Predictions of a model fitted to DFT for known or invented materials

hexagonal ZnS(10-10) [4H polytype]/rhombohedral Cs2O(10-14) interface | ML-r²SCAN+rVV10 with HSE06 band edges | VBO (ZnS − Cs2O): -1.63 eV
orthorhombic Sr2Sn(001)/hexagonal MoSe2(0001) interface, fit 2 | ML-r²SCAN+rVV10 with HSE06 band edges | VBO (Sr2Sn − MoSe2): 1.10 eV
cubic Lu2O3(110)/cubic Ge(100) interface | ML-r²SCAN+rVV10 with HSE06 band edges | VBO (Lu2O3 − Ge): -3.56 eV
rhombohedral KYS2(10-14)/tetragonal CdZnTe2(100) [zincblende (110)] interface, fit 2 | ML-r²SCAN+rVV10 with HSE06 band edges | VBO (KYS2 − CdZnTe2): -1.20 eV
tetragonal ZnF2(101)/hexagonal WSe2(0001) interface | ML-r²SCAN+rVV10 with HSE06 band edges | VBO (ZnF2 − WSe2): -4.31 eV
rhombohedral GaGeTe(0001)/tetragonal BaTiO3(110) interface | ML-r²SCAN+rVV10 with HSE06 band edges | VBO (GaGeTe − BaTiO3): 2.34 eV
trigonal MgCl2(0001)/orthorhombic MoO3(100) interface | ML-r²SCAN+rVV10 with HSE06 band edges | VBO (MgCl2 − MoO3): 0.78 eV
orthorhombic BaZnF4(010)/cubic BeTe(110) interface | ML-r²SCAN+rVV10 with HSE06 band edges | VBO (BaZnF4 − BeTe): -5.25 eV
cubic NaCl(100)/trigonal SiO2(10-10) interface | ML-r²SCAN+rVV10 with HSE06 band edges | VBO (NaCl − SiO2): 0.92 eV
orthorhombic Ca2Sn(100)/monoclinic V2O5(001) interface | ML-r²SCAN+rVV10 with HSE06 band edges | VBO (Ca2Sn − V2O5): 2.58 eV
P-43m Cu3NbSe4(110) on Fm-3m CaO(100) | ML-r²SCAN+rVV10 with HSE06 band edges | VBO (Cu3NbSe4 − CaO): 1.13 eV
Pm-3m BaZrO3(110) on Pnma Sr2Si(001) | ML-r²SCAN+rVV10 with HSE06 band edges | VBO (BaZrO3 − Sr2Si): -4.15 eV
InSe(0001) [P63/mmc]/hexagonal LaSeF(0001) interface | ML-r²SCAN+rVV10 with HSE06 band edges | VBO (InSe − LaSeF): -0.92 eV
SiC(110) [F-43m]/orthorhombic AlGaN2(100) [wurtzite (11-20)] interface | ML-r²SCAN+rVV10 with HSE06 band edges | VBO (SiC − AlGaN2): 1.31 eV
cubic BP(110)/cubic NaBr(100) interface | ML-r²SCAN+rVV10 with HSE06 band edges | VBO (BP − NaBr): 1.32 eV
trigonal CaSb2O6(10-12)/cubic AlP(110) interface | ML-r²SCAN+rVV10 with HSE06 band edges | VBO (CaSb2O6 − AlP): -3.05 eV
cubic SrTiO3(100)/orthorhombic Ca2GeO4(100) interface | ML-r²SCAN+rVV10 with HSE06 band edges | VBO (SrTiO3 − Ca2GeO4): 0.85 eV
orthorhombic BaGeO3(001)/tetragonal BaTe2(112) interface | ML-r²SCAN+rVV10 with HSE06 band edges | VBO (BaGeO3 − BaTe2): -3.61 eV
cubic PbSe(100)/tetragonal Cu2CdSiTe4(001) interface | ML-r²SCAN+rVV10 with HSE06 band edges | VBO (PbSe − Cu2CdSiTe4): -0.09 eV
cubic MgRh2O4(100)/tetragonal SnO2(100) interface | ML-r²SCAN+rVV10 with HSE06 band edges | VBO (MgRh2O4 − SnO2): 1.72 eV
I-42d CuGaS2(101) on P21/c TaON(11-1) | ML-r²SCAN+rVV10 with HSE06 band edges | VBO (CuGaS2 − TaON): 1.66 eV
cubic InAs(110)/cubic ScPdSb(110) interface | ML-r²SCAN+rVV10 with HSE06 band edges | VBO (InAs − ScPdSb): -1.04 eV
orthorhombic Ba5Sb4(100)/rhombohedral SrCN2(01-12) interface | ML-r²SCAN+rVV10 with HSE06 band edges | VBO (Ba5Sb4 − SrCN2): 1.93 eV
orthorhombic LaLuO3(100)/tetragonal Ga2AsP(112) [zincblende (110)] interface, fit 3 | ML-r²SCAN+rVV10 with HSE06 band edges | VBO (LaLuO3 − Ga2AsP): -2.70 eV
rhombohedral CaMgC2O6(10-14)/tetragonal Sm2O2Te(103) interface | ML-r²SCAN+rVV10 with HSE06 band edges (remark: 4f levels left out) | VBO (CaMgC2O6 − Sm2O2Te): -3.72 eV
cubic CdF2(110)/rhombohedral GeSb2Te4(0001) interface | ML-r²SCAN+rVV10 with HSE06 band edges | VBO (CdF2 − GeSb2Te4): -3.91 eV
cubic BeSe(111)A/tetragonal CuInSe2(103) interface | ML-r²SCAN+rVV10 with HSE06 band edges | VBO (BeSe − CuInSe2): -0.77 eV
Cmc21 BaZnF4(110) on P63/mmc GaS(0001) | ML-r²SCAN+rVV10 with HSE06 band edges | VBO (BaZnF4 − GaS): -2.35 eV
orthorhombic AlInN2(100) [wurtzite (11-20)]/rhombohedral La4Ti3O12(10-14) interface | ML-r²SCAN+rVV10 with HSE06 band edges | VBO (AlInN2 − La4Ti3O12): 1.52 eV
Fm-3m LiCl(100) on Imma MgB7(011) | ML-r²SCAN+rVV10 with HSE06 band edges | VBO (LiCl − MgB7): -2.95 eV
orthorhombic Ca2SiO4(100)/orthorhombic Nd2S3(101) interface | ML-r²SCAN+rVV10 with HSE06 band edges (remark: 4f levels left out) | VBO (Ca2SiO4 − Nd2S3): -2.02 eV
cubic AlSb(110)/CaRu2O5(100) [P-1] interface | ML-r²SCAN+rVV10 with HSE06 band edges | VBO (AlSb − CaRu2O5): 1.01 eV